Within ML-r2SCAN+rVV10 and r2SCAN, BaSrSeS [R3m] is found to have a largest shear thickness coupling k2 of 0.1 %.

Within ML-DFT (r2SCAN), Zr3Pt2PdZn2Ga [Amm2] is found to have a daylight through a 10 nm film of 17.3 %.